- Sc3BiSbTe3 (space group C222, no. 21): ML-DFT-r2SCAN CIELAB lightness L* 70.8